ScNb3C4 in C2/m / ML-r2SCAN / bulk modulus K 276 GPa
Nb$_{4}$In$_{2}$SbB$_{2}$ in #187 / ML-r2SCAN+rVV10 / estimated bandgap energy 0.00 eV
β-(Al$_{x}$Ga$_{1-x}$)$_{2}$O$_{3}$ (x = 0.125)/β-Al$_{0.25}$In$_{0.5}$Ga$_{1.25}$O$_{3}$, (010) orientation, at the in-plane lattice constant of β-AlIn$_{0.25}$Ga$_{0.75}$O$_{3}$ / an ML model of a dielectric-dependent hybrid + SOC (remark: this method failed a lab check) / conduction band offset E$_{c}$(β-Al$_{0.25}$In$_{0.5}$Ga$_{1.25}$O$_{3}$) − E$_{c}$(β-Al$_{0.25}$Ga$_{1.75}$O$_{3}$) -0.58 eV
Sr$_{2}$TiSiS$_{6}$ in #11, native sulfur interstitial, in the growth limit that most favours this defect / ML-r2SCAN+rVV10 with HSE06 band edges (remark: further charges may be stable) / formation energy with the Fermi level at midgap 0.89 eV
SrY3Sb2C in Cmcm, (130) surface / ML-RPBE / DFT-RPBE adsorption energy E$_{ads}$ of H -0.91 eV
Sr$_{2}$ZrO$_{4}$ in #74 / ML-HSE06, on the structure from r2SCAN+U / ion-clamped dielectric constant 3.42
In$_{x}$Ga$_{1-x}$As (x = 0.0625)/GaAs$_{1-x}$P$_{x}$ (x = 0.3125), (001) orientation, at the in-plane lattice constant of GaAs / ML-HSE06 + SOC (remark: this method failed a lab check) / conduction band offset E$_{c}$(GaAs$_{0.6875}$P$_{0.3125}$) − E$_{c}$(In$_{0.0625}$Ga$_{0.9375}$As) 0.26 eV
Mg$_{2}$Sc$_{5}$TiFe$_{3}$Rh$_{2}$ in #193 / ML-r2SCAN / estimated bandgap energy 0.00 eV
ordered ThSn$_{0.5}$Ge$_{0.5}$Te$_{3}$Se$_{3}$ in #6 / ML-r2SCAN+rVV10 / modulus of elasticity in shear 11.9 GPa
GaCo$_{2}$Pd$_{2}$Au$_{9}$ in #129 / ML-PBEsol + SOC / electrical resistivity at 300 K 14.0 uOhm cm
Y5Mg3 in P4/mmm / ML-r2SCAN / formation energy -0.06 eV per atom
Ba impurity in Al at T = 400 K / ML-r2SCAN / free energy change per solute atom on segregation from the bulk to grain boundaries -2.27 eV
Mg$_{2}$GeS$_{3}$ in #7 / ML-r2SCAN / estimated bandgap energy 1.86 eV
AuZn on ZnTe(110) / ML-r2SCAN with HSE06 band edges (remark: this method failed a lab check) / electron Schottky barrier 1.22 eV
a-SiO$_{2}$/(Al,Lu)O$_{x}$/a-HfO$_{2}$ (interlayer with Al:Lu = 50:50 and 10.9×10¹⁴ cations cm⁻²) / ML-r2SCAN (remark: a learned potential made the glass; this method failed a lab check; the HfO2 is largely crystalline) / V$_{th}$ shift -0.091 V
amorphous Fe67Nb5Si21B7 / ML-r2SCAN (remark: a learned potential made the glass; the modulus is about 15% above a fully relaxed glass's) / elastic modulus (E) 162 GPa
Sc12HfAl3 in P4/mmm / ML-r2SCAN / plasma frequency 1.91 eV
BiInTeO$_{6}$ (2$\bar{1}$$\bar{1}$2) in #149 / ML-r2SCAN / surface energy 0.88 J/m^2
Na$_{4}$FeGa$_{3}$S$_{8}$ in #1 / ML-HSE06 / estimated bandgap energy 2.79 eV
NaMg2Nb3O10 in Cc / ML-r2SCAN / formation energy -2.88 eV per atom
a-Si$_{0.51}$Mg$_{0.36}$La$_{0.13}$O$_{1.39}$N$_{0.12}$ / an ML model of a learned potential / density (d) 3.28 g/cc
Ba4SrGe5O15 in P4/mmm / ML-HSE06 with spin-orbit coupling where it matters, averaged at 300 K, over all directions / direction-averaged hole mass from HSE06 1.76 m_0
1L WS$_{2}$/a-Nd$_{0.5}$Zr$_{0.5}$O$_{1.5}$N$_{0.17}$ interface / ML-r2SCAN with hybrid band edges (remark: a learned potential made the glass; this method failed a lab check; 4f levels left out) / conduction band discontinuity (barrier for electrons) 2.69 eV
RuS$_{2}$(100) grown on LiI(100) / ML-r2SCAN+rVV10 (remark: this method failed a lab check) / ideal work of separation (W$_{sep}$) 0.62 J/m^2
Fm-3m Pt(111) on I41/amd LuVO4(110) / ML-r2SCAN+rVV10 (remark: this method failed a lab check) / ideal work of separation (W$_{sep}$) 0.95 J/m^2
BaYGa$_{3}$O$_{7}$ in #35, 300 K / ML-r2SCAN / isotopically pure κ$_{ph}$ 1.88 W/mK
Lu$_{3}$Al$_{9}$In$_{4}$As$_{16}$ in #57, carbon substitutional on aluminum / ML-DD-RSH-CAM (remark: further charges may be stable) / ε(+1/0) − E$_{v}$ 0.73 eV
Pd(110)/MgB$_{7}$(010) Schottky contact, coincidence cell 3 / ML-r2SCAN+rVV10 with HSE06 band edges (remark: this method failed a lab check) / electron Schottky barrier 1.30 eV
ZrSiO4 in I41/amd, P on Si's site / ML-HSE06 (remark: further charges may be stable) / ε(+1/0) − E$_{v}$ 5.57 eV
KWN$_{2}$ in #122 / ML-r2SCAN / plasma frequency 2.06 eV
YCu2 in Fd-3m, (110) surface / ML-r2SCAN+rVV10 / surface energy 1.57 J/m^2
AgTa$_{x}$Sb$_{1-x}$O$_{3}$ (x = 0.25)/LaAlO$_{3}$, (001) orientation, at the in-plane lattice constant of La$_{0.5}$Bi$_{0.5}$AlO$_{3}$ / an ML model of a dielectric-dependent hybrid + SOC (remark: this method failed a lab check) / conduction band offset E$_{c}$(LaAlO$_{3}$) − E$_{c}$(AgTa$_{0.25}$Sb$_{0.75}$O$_{3}$) 2.81 eV